Values estimated by a neural network for known or invented materials (not calculations).

With ML-HSE06 + spin-orbit coupling, we obtain for the junction between Si and Si₀.₅Ge₀.₄₃₇₅Sn₀.₀₆₂₅, (001) orientation, at the in-plane lattice constant of Si₀.₂₅Ge₀.₇₅ (remark: this method failed a lab check) an electron barrier from the first layer into the second of 0.5 eV.
With ML-r2SCAN+rVV10 with HSE06 band edges, we obtain for I-42m Zr3GeO8(101) on R-3m RbTbSe2(10-14), fit 2 (remark: 4f levels left out) a valence offset (film less substrate) of -2.6 eV.
With ML-r2SCAN+rVV10, we obtain for a-Al₀.₄₄Si₀.₂₇B₀.₂₂Na₀.₀₇O₁.₅₇ (remark: a learned potential made the glass) a density of 2.4 g/cm³.
With ML-r2SCAN+rVV10, we obtain for a-Si₀.₇₃Sb₀.₁₇S₀.₁ (remark: a learned potential made the glass) a density of 3.6 g/cm³.